# Approximate values from a learned model for real and hypothetical materials

ML-r²SCAN with HSE06's shift predicts that a-Te71Sb23As6 (remark: a learned potential made the glass; this method failed a lab check) has a predicted optical gap E_opt from Tauc extrapolation of 0.54 eV.

ML-r²SCAN+rVV10 predicts that a-La2O3-Y2O3-Nb2O5-HfO2 (22.1 mol% La2O3, 22.1 mol% Y2O3 and 19.7 mol% Nb2O5, balance HfO2) (remark: a learned potential made the glass) has a volumetric mass density of 6.32 g/cc.